Surrogate-model predictions

At the ML-predicted r²SCAN+rVV10 level, a NiSi(001)/Si2N2O(110) junction (remark: this method failed a lab check: work of separation) shows a work of separation of 2.32 J/m². At the ML-predicted r²SCAN+rVV10 level, a MgPd(110)/Nb4AlC3(0001) junction shows a work of separation of 3.27 J/m². According to ML-predicted r²SCAN+rVV10, a hexagonal NbN(10-10)/Ag3AsS4(010) junction (remark: this method failed a lab check: work of separation) has a work of separation of 0.56 J/m². According to ML-predicted r²SCAN+rVV10, an YSe(100)/BeO(11-20) junction (remark: this method failed a lab check: work of separation) has a work of separation of 0.44 J/m². At the ML-predicted r²SCAN+rVV10 level, Pm-3m CoAl(110) on Pa-3 MgTe2(110) (remark: this method failed a lab check: work of separation) shows a work of separation of 1.67 J/m². At the ML-predicted r²SCAN+rVV10 level, Fm-3m Al(100) on P4/nmm ZrSiSe(001) shows a work of separation of 0.54 J/m². At the ML-predicted r²SCAN+rVV10 level, a Pd3Sn(100)/AgAuF4(100) junction (remark: this method failed a lab check: work of separation) shows a work of separation of 1.18 J/m². At the ML-predicted r²SCAN+rVV10 level, a CuAlTe2(110)/tetragonal GeO2(100) junction shows a work of separation of 0.68 J/m².